Estimates, from a fitted model

SrCo2O4's room-temperature ML-estimated linear thermal expansion coefficient is 10.2 ppm/K.
RbZrLiS3's room-temperature ML-estimated average volume per atom is 24 Å³.
AgBa0.1Mg1.9InTe4's room-temperature ML-estimated band gap E_g is 2.49 eV.
NaCl-type TmP's room-temperature ML-estimated formation enthalpy is -1.77 eV/atom.
LaSr0.35Ba0.65NiO4's room-temperature ML-estimated Debye temperature θ_D is 350 kelvin.
Tb3RuB7's room-temperature ML-estimated electrical resistivity is 32.3 μΩ cm.
In6SiSe5's room-temperature ML-estimated ionization energy is 5.29 electron volts.
SiB2S5's room-temperature ML-estimated elastic constant C12 is 17.7 GPa.